Machine-learning estimates, not calculations

orthorhombic ZrGe2 (010) on top of PbFCl-type BaHCl (101)
functional: estimated r2SCAN+rVV10
remark: this method failed a lab check: work of separation
work of separation: 1 J/m²

I41/a BaWO4(001) on R-3m Ba2NF(10-14)
functional: estimated r2SCAN+rVV10
work of separation: 0.73 J/m²

Ir (001)/KBr (001)
functional: estimated r2SCAN+rVV10
remark: this method failed a lab check: a work of adhesion's change between two substrates
work of separation: 0.58 J/m²

cubic LuPd (100) on top of rutile IrO2 (110)
functional: estimated r2SCAN+rVV10
work of separation: 5.6 J/m²

rhombohedral LiCoO2 (10-14) on top of sulvanite-type Cu3VSe4 (100)
functional: estimated r2SCAN+rVV10
work of separation: 0.84 J/m²

P2/c MgWO4(11-1) on I-42d AgGaS2(101)
functional: estimated r2SCAN+rVV10
work of separation: 0.46 J/m²

Fm-3m Cu(110) on P42/mnm RuO2(101)
functional: estimated r2SCAN+rVV10
work of separation: 1.92 J/m²

hexagonal Ti (10-10) on top of cubic PdCu3 (100)
functional: estimated r2SCAN+rVV10
work of separation: 4.17 J/m²

orthorhombic V3B4 (112) on top of orthorhombic PtSi (101)
functional: estimated r2SCAN+rVV10
work of separation: 3.24 J/m²

Cd (0001)/C49-type TiSi2 (010)
functional: estimated r2SCAN+rVV10
remark: this method has passed no lab check, and failed one on pairs that react
work of separation: 1.46 J/m²

monoclinic LaNbO4 (110) on top of trigonal TiS2 (0001)
functional: estimated r2SCAN+rVV10
work of separation: 0.48 J/m²

orthorhombic NiSi (001) on top of monoclinic Pd7Se2 (001)
functional: estimated r2SCAN+rVV10
work of separation: 3.38 J/m²

Fm-3m Cu(100) on Fd-3m NdPt2(110)
functional: estimated r2SCAN+rVV10
work of separation: 2.93 J/m²

orthorhombic YSi (010) on top of orthorhombic Sc2Te3 (001)
functional: estimated r2SCAN+rVV10
remark: this method failed a lab check: work of separation
work of separation: 1.11 J/m²

cubic TaC (100) on top of cubic CdTe (110)
functional: estimated r2SCAN+rVV10
remark: this method failed a lab check: work of separation
work of separation: 0.71 J/m²

cubic LaNi2 (110) on top of hexagonal MnBi (10-10)
functional: estimated r2SCAN+rVV10
work of separation: 1.96 J/m²